| Compound | Space group | Case | Method | Remark | Result |
|---|---|---|---|---|---|
| tetragonal WOCl4 | No. 79 | - | ML-r²SCAN+rVV10 | - | electron effective mass m* 2.31 m0 |
| InxGa1−xSb (x = 0.125)/MgS1−xTex (x = 0.5625) grown on InP(001) | - | - | ML-HSE06+SOC | this method failed a lab check | conduction-band edge of the second layer above that of the first layer 0.43 eV |
| orthorhombic Y6GaS4 (130) surface | No. 63 | - | ML-r²SCAN+rVV10 | - | E_vac − EF 2.97 eV |
| Co(0001) contact to 1L ZrS2 | - | - | ML-r²SCAN+rVV10 | - | work per unit area to rigidly separate the interface 1.44 J/m2 |
| In0.4375Al0.375Ga0.1875As/In0.9375Al0.0625P on InP(001) | - | - | ML-HSE06+SOC | this method failed a lab check | valence-band edge of the first layer above that of the second layer 0.28 eV |
| InAs/a-Er0.6Sc0.4O1.5 interface | - | - | ML-r²SCAN with hybrid band edges | a learned potential made the glass; this method failed a lab check; 4f levels left out | conduction band discontinuity (insulator relative to the semiconductor) 3.31 eV |
| film of Sb2Se3(100) on AlSb(100) | - | - | ML-r²SCAN+rVV10 with HSE06 band edges | - | valence-band edge of the film above that of the substrate -0.78 eV |
| rhombohedral Ti2GeWN6 | No. 146 | vacant titanium site | ML-r²SCAN with HSE06 band edges | further charges may be stable | transition level ε(0/-) measured from the VBM 1.25 eV |
| film of Sr3P4(010) on hexagonal MoTe2(0001), coincidence cell 2 | - | - | ML-r²SCAN+rVV10 with HSE06 band edges | - | valence-band edge of the film above that of the substrate 0.50 eV |
| amorphous Sn67Ga26W7 oxide | - | - | ML-r²SCAN+rVV10 | a learned potential made the glass | density ρ 6.35 g/cm^3 |
| melt-quenched amorphous 75SiO2·21.2Y2O3·3.8B2O3 | - | - | ML-r²SCAN | a learned potential made the glass | static dielectric constant 8.2 |
| monoclinic Cs2KFe(CN)6 (001) surface | No. 14 | from the bulk band edges | ML-HSE06 | - | valence band maximum below the vacuum level 7.38 eV |
| KxNa1−xTaO3 (x = 0.5)/NaTaxSb1−xO3 (x = 0.5) grown on LSAT(001) | - | - | an ML model of a dielectric-dependent hybrid+SOC | this method failed a lab check | conduction-band edge of the second layer above that of the first layer 1.00 eV |
| amorphous Si83Ta17 oxide | - | - | ML-r²SCAN | a learned potential made the glass | energy of formation (E_form) -2.93 eV atom⁻¹ |
| BeSiSe3 | P42/mnm | temperature: 300 | ML-r²SCAN+rVV10 | - | average lattice thermal conductivity κL at 300 K without isotope scattering (Boltzmann transport equation, r2SCAN) 10.1 W/(m·K) |
| triclinic C12H12CuN2O2S | No. 2 | - | ML-r²SCAN+rVV10 | - | valence-band hole effective mass 12.3 m0 |